README: all listed values are machine-learned estimates of what the stated method would give and should not be cited as calculations or measurements. Some random noise has been added.

Method: surrogate r2SCAN; property: segregation energy (best interface site versus semiconductor bulk, negative values favour pile-up); structure: interstitial Cl at the interface between YGe (CrB type) and Si(111) (remark: an idealized interface); value: -4.34 eV.
What does surrogate r2SCAN give for the best-site segregation energy (interface minus semiconductor interior) of a single Ti interstitial placed at the Cr3Si (A15)-on-SiGe(110) interface (remark: an idealized interface)? about -2.9 eV.
The surrogate r2SCAN prediction for the energy of segregation (dopant at the optimal interface site minus dopant in the semiconductor) of the Nb5Si3/Ge(111) heterointerface hosting an interstitial Zn atom (remark: an idealized interface) is about -1.8 eV.
Surrogate r2SCAN | a single Bi atom replacing Si at the buried interface of Bi-covered Si(111) (remark: an idealized interface) | minimum segregation energy (interface minus semiconductor interior, at the most favourable site) | -1.7 eV
System: the P-on-Ge substitution at the interface between ZrPt3 (relaxed from COD 1522858) and Ge(110) (remark: an idealized interface); functional: surrogate r2SCAN; best-site segregation energy (interface minus semiconductor interior): -1.3 eV.
According to surrogate r2SCAN, the interfacial dopant segregation energy for TiAl on Si(111) with the Cl interstitial at the interface (remark: an idealized interface) equals about -2.78 eV.
